At the ML model of the study of adsorption in HSE06+D4 (starting from r2SCAN's structures) level, a (101̄0)-oriented surface of SSc₂Zn (P6₃/mmc, #194) shows an adsorption energy of O by HSE06+D4 of -2.72 eV.
According to ML-r2SCAN meta-GGA, LiCaBiTeO6 (Pc) has a bulk modulus of 97 GPa.
At the ML-r2SCAN meta-GGA level, a-Bi₂O₃–CaO–SiO₂ (31.6 mol% Bi₂O₃, 61.8 mol% CaO, 6.6 mol% SiO₂) (remark: a learned potential made the glass) shows a static dielectric constant of 17.2.
According to ML-r2SCAN+rVV10, bilayer V2Te2O7F2 (remark: this method failed a lab check) has a work of separation of 0.795 J/m².
At the ML-r2SCAN with HSE06's shift level, a-Ge₆₂Sb₁₄Se₂₄ (at.%) (remark: a learned potential made the glass; this method failed a lab check) shows an estimated Tauc gap of 0.38 eV.
At the ML-r2SCAN+rVV10 level, amorphous As43Te48Si9 (remark: a learned potential made the glass) shows a density of 5.04 g/cm³.
According to ML-r2SCAN meta-GGA, a-ZrO₂-GeO₂ (molar ratio 78:22) (remark: a learned potential made the glass) has a static dielectric constant of 19.5.
According to ML-r2SCAN+rVV10, HgAlSeBr (P3m1) has an estimated band gap of 2.06 eV.